Machine-learning estimates, not calculations

magnesia, defect pair of C incorporated on the O sublattice and Sc incorporated on the Mg sublattice
functional: estimated HSE06
remark: shallow levels aren't counted
(+5/+3) level relative to the valence band maximum: 1.15 eV

molybdenite (molybdenum disulphide) in P6_3/mmc, defect pair of Ge incorporated on the Mo sublattice and a vacant S site
functional: ML-estimated HSE06
binding energy for neutral pair from neutral constituents (> 0 is attractive): 0.67 eV

corundum aluminum oxide in R-3c, Pt interstitial migration, charge state +1
functional: surrogate r²SCAN
migration barrier: 1.78 eV

silicon, defect pair of a substitutional Ag impurity and a substitutional As impurity
functional: estimated HSE06
binding energy for Fermi level at the conduction band minimum (> 0 is attractive): 1.35 eV

monoclinic zirconium dioxide in P2_1/c, defect pair of W incorporated on the Zr sublattice and H at an interstitial site
functional: ML-estimated HSE06
remark: shallow levels aren't counted
(+1/0) level relative to the valence band maximum: 3.62 eV

monoclinic HfO2 in P21/c, Si on O's site next to interstitial O
functional: ML-predicted HSE06
remark: shallow levels aren't counted
(+4/+2) level relative to the valence band maximum: 2.42 eV

beta-silicon nitride, defect pair of Lu incorporated on the Si sublattice and a Si-on-N antisite
functional: surrogate HSE06
binding energy for Lu_Si^+1 + Si_N^+2 + h⁺ → (Lu_Si–Si_N)^+4 (> 0 is attractive): 5.6 eV

ordered Hf0.5Zr0.5O2 in Pc, defect pair of Mg incorporated on the Zr sublattice and Ta incorporated on the Hf sublattice, chemically ordered alloy
functional: ML-estimated HSE06
binding energy for neutral pair from neutral constituents (> 0 is attractive): 3.88 eV

IGZO in P2/m, defect pair of Li incorporated on the In sublattice and S incorporated on the O sublattice, chemically ordered alloy
functional: ML-HSE06
remark: shallow levels aren't counted
(0/-2) level relative to the valence band maximum: 2.07 eV

monoclinic gallium(III) oxide, defect pair of C incorporated on the O sublattice and Ge incorporated on the Ga sublattice
functional: ML-HSE06
binding energy for neutral pair from neutral constituents (> 0 is attractive): 1.39 eV

hexagonal lanthana in P-3m1, Nb interstitial migration, charge state 0
functional: surrogate r²SCAN
migration barrier: 1.36 eV

aluminum nitride, defect pair of C incorporated on the N sublattice and Re incorporated on the Al sublattice
functional: ML-predicted HSE06
binding energy for C_N^-1 + Re_Al^+2 → (C_N–Re_Al)^+1 (> 0 is attractive): 2.25 eV

gallium(III) nitride, defect pair of Zr incorporated on the Ga sublattice and Zr incorporated on the Ga sublattice
functional: ML-predicted HSE06
binding energy for neutral pair from neutral constituents (> 0 is attractive): -0.08 eV

zinc(II) selenide, defect pair of C at an interstitial site and Cu at an interstitial site
functional: estimated HSE06
remark: shallow levels aren't counted
(+3/+2) level's depth below the conduction band minimum: 2.4 eV

wurtzite beryllia in P6_3mc, Ru interstitial migration, charge state +2
functional: ML-estimated r²SCAN
migration barrier: 2.11 eV

alpha-stannous oxide, defect pair of La incorporated on the Sn sublattice and a vacant O site
functional: ML-HSE06
binding energy for Fermi level in the middle of the gap (> 0 is attractive): 0.48 eV

diamond-cubic Ge in Fd-3m, Pt on Ge's site next to interstitial H
functional: estimated HSE06
binding energy for neutral pair from neutral constituents (> 0 is attractive): 1.52 eV

rhombohedral perovskite LAO, defect pair of Hf incorporated on the Al sublattice and Sb incorporated on the La sublattice
functional: surrogate HSE06
remark: shallow levels aren't counted
(+1/-1) level relative to the valence band maximum: 4.44 eV

rutile GeO2 in P42/mnm, vacancy of Ge next to interstitial Fe
functional: estimated HSE06
remark: shallow levels aren't counted
(+1/0) level relative to the valence band maximum: 1.08 eV

cubic yttria in Ia-3, defect pair of B incorporated on the Y sublattice and Ca incorporated on the Y sublattice
functional: surrogate HSE06
binding energy for B_Y^-1 + Ca_Y^-1 → (B_Y–Ca_Y)^-2 (> 0 is attractive): -0.05 eV

diamond-cubic carbon in Fd-3m, vanadium interstitial migration, charge state +2
functional: estimated HSE06
migration barrier: 2.29 eV

gallium antimonide, defect pair of C incorporated on the Sb sublattice and Si incorporated on the Sb sublattice
functional: surrogate HSE06
binding energy for Fermi level at the conduction band minimum (> 0 is attractive): -0.32 eV

zinc-blende ZnS in F-43m, defect pair of Ba incorporated on the Zn sublattice and C at an interstitial site
functional: surrogate HSE06
binding energy for Fermi level at the conduction band minimum (> 0 is attractive): 0.44 eV

α-quartz SiO2 in P3221, Y on Si's site next to Y on Si's site
functional: ML-predicted HSE06
binding energy for Y_Si^0 + Y_Si^0 → (Y_Si–Y_Si)^0 (> 0 is attractive): 1.27 eV

4H-silicon carbide, defect pair of Pd incorporated on the Si sublattice and H at an interstitial site
functional: ML-estimated HSE06
binding energy for Pd_Si^0 + H_i^+1 → (Pd_Si–H_i)^+1 (> 0 is attractive): 0.95 eV

bixbyite indium(III) oxide, defect pair of C at an interstitial site and Co at an interstitial site
functional: ML-HSE06
binding energy for neutral pair from neutral constituents (> 0 is attractive): 0.86 eV

ceria (cerium dioxide) in Fm-3m, defect pair of B incorporated on the Ce sublattice and a vacant O site
functional: ML-HSE06
binding energy for B_Ce^-1 + Va_O^0 → (B_Ce–Va_O)^-1 (> 0 is attractive): 0.75 eV

zinc-blende Si0.5Ge0.5, defect pair of Bi incorporated on the Si sublattice and K incorporated on the Ge sublattice, chemically ordered alloy
functional: ML-estimated HSE06
remark: shallow levels aren't counted
(+1/0) level's depth below the conduction band minimum: 0.92 eV

fluorite-type calcium fluoride in Fm-3m, F-vacancy-assisted migration of F-site Te, charge state -2
functional: ML-predicted HSE06
migration barrier: 3.65 eV

cuprite (copper(I) oxide), defect pair of As incorporated on the Cu sublattice and vanadium at an interstitial site
functional: estimated HSE06
binding energy for Fermi level in the middle of the gap (> 0 is attractive): 0.9 eV

zinc(II) oxide, Zn-vacancy-assisted migration of Zn-site Zr, charge state 0
functional: ML-estimated HSE06
migration barrier: 1.51 eV

disilicon dinitride oxide in Cmc2_1, defect pair of Li incorporated on the Si sublattice and Li incorporated on the Si sublattice
functional: ML-estimated HSE06
binding energy for neutral pair from neutral constituents (> 0 is attractive): 2.65 eV